Learned estimates of DFT results for materials that may not exist

According to ML-r²SCAN shifted to the HSE06 gap + SOC, Ba9La2Ti12O36 (P3m1) has a predicted onset above band gap of 0.267 eV. At the ML-r²SCAN+rVV10 shifted to the HSE06 gap level, Mg3CdSe4 (P-43m) shows a predicted onset above band gap of 0.022 eV. According to ML-r²SCAN shifted to the HSE06 gap, Ca2N2Te (C2/c) has a predicted onset above band gap of 0.123 eV. According to ML-r²SCAN+rVV10 shifted to the HSE06 gap, TaHTeS (R3m) has a predicted onset above band gap of 0.545 eV. At the ML-r²SCAN+rVV10 shifted to the HSE06 gap level, Tl2FeMoS4 (Fddd) shows a predicted onset above band gap of 0.211 eV. At the ML-r²SCAN shifted to the HSE06 gap level, Cs2GaP3O10 (P2_1/c) shows a predicted onset above band gap of 0.878 eV. At the ML-r²SCAN+rVV10 shifted to the HSE06 gap level, Zn2TeS (P3m1) shows a predicted onset above band gap of 0.781 eV. At the ML-r²SCAN shifted to the HSE06 gap level, BaNb2N4 (Cc) shows a predicted onset above band gap of 0.106 eV. At the ML-r²SCAN+rVV10 shifted to the HSE06 gap level, K4Sr6Mg3Sb5As5 (P3m1) shows a predicted onset above band gap of 0.637 eV. According to ML-r²SCAN+rVV10 shifted to the HSE06 gap, LuPoBr (Pmmn) has a predicted onset above band gap of 1.027 eV. According to ML-r²SCAN shifted to the HSE06 gap, Au2GeMoO8 (I-4) has a predicted onset above band gap of 0.226 eV. According to ML-r²SCAN+rVV10 shifted to the HSE06 gap, Na2RaSnSe4 (I-42m) has a predicted onset above band gap of 0.308 eV. At the ML-r²SCAN+U shifted to the HSE06 gap level, RaMn(SO4)2 (P321) shows a predicted onset above band gap of 1.025 eV. According to ML-r²SCAN shifted to the HSE06 gap, LiCrP2S7 (C2) has a predicted onset above band gap of 0.119 eV. At the ML-r²SCAN+rVV10 shifted to the HSE06 gap level, LuPaS4 (C2/m) shows a predicted onset above band gap of 0.413 eV. According to ML-r²SCAN+rVV10 shifted to the HSE06 gap, P20H14N6PdS4 (P-1) has a predicted onset above band gap of 0.154 eV. According to ML-r²SCAN+U+rVV10 shifted to the HSE06 gap, CsLiUBr6 (I-42m) has a predicted onset above band gap of 0.415 eV. At the ML-r²SCAN+rVV10 shifted to the HSE06 gap level, Sr2CdO2Br2 (P-1) shows a predicted onset above band gap of 0.191 eV. According to ML-r²SCAN+rVV10 shifted to the HSE06 gap, Na2CeAg2Se4 (C2/m) has a predicted onset above band gap of 0.298 eV. At the ML-r²SCAN+U shifted to the HSE06 gap level, NaLiTiMnO4 (Pm) shows a predicted onset above band gap of 0.188 eV. At the ML-r²SCAN shifted to the HSE06 gap level, BeB12H12 (C2/c) shows a predicted onset above band gap of 0.147 eV. At the ML-r²SCAN+rVV10 shifted to the HSE06 gap level, Tl2HfI2Cl4 (C2/m) shows a predicted onset above band gap of 0.169 eV. According to ML-r²SCAN+rVV10 shifted to the HSE06 gap, KTlRuCl6 (P312) has a predicted onset above band gap of 0.050 eV. At the ML-r²SCAN shifted to the HSE06 gap level, Zr4O11H6 (C2) shows a predicted onset above band gap of 0.353 eV. According to ML-r²SCAN+rVV10 shifted to the HSE06 gap, Zn2OS (P-4m2) has a predicted onset above band gap of 0.045 eV. According to ML-r²SCAN shifted to the HSE06 gap + SOC, Li3Mg2F7 (Cmc21) has a predicted onset above band gap of 0.110 eV. At the ML-r²SCAN+rVV10 shifted to the HSE06 gap level, ordered Cs2Rb0.5K0.5As (Cc) shows a predicted onset above band gap of 0.357 eV. At the ML-r²SCAN+U+rVV10 shifted to the HSE06 gap level, KNaGeCl4 (P2_1) shows a predicted onset above band gap of 0.075 eV. According to ML-r²SCAN+U shifted to the HSE06 gap, BeMgCo(PO4)2 (P-1) has a predicted onset above band gap of 0.277 eV. According to ML-r²SCAN+U shifted to the HSE06 gap, Na4Li2Mn3MoW2O18 (P1) has a predicted onset above band gap of 0.261 eV. According to ML-r²SCAN shifted to the HSE06 gap, Sb2As2O7 (C2/c) has a predicted onset above band gap of 0.140 eV. According to ML-r²SCAN shifted to the HSE06 gap, Sc3IO8 (Cmcm) has a predicted onset above band gap of 0.748 eV.